Calculated results with some random noise added

Q: What does approximate HSE06 give for an Al-site vacancy neighboring a Ge-on-Al substitution in w-aluminum nitride?
A: The (-/2-) charge transition level above the VBM is 1.97 eV.

Q: What does approximate HSE06 give for an interstitial N atom neighboring a Cl-on-C substitution in 4H-silicon carbide (P6₃mc, no. 186) (remark: Cl_C–N_i(+2) is lower with its parts further apart)?
A: The (2+/0) charge transition level above the VBM is 1.38 eV.

Task: estimate the approximate HSE06 result for an O-site vacancy neighboring a Mg-on-Hf substitution in monoclinic hafnium oxide (P2₁/c, no. 14) (remark: the host may rearrange around Mg_Hf–v_O(+2)).
Answer: (2+/0) charge transition level above the VBM 0.86 eV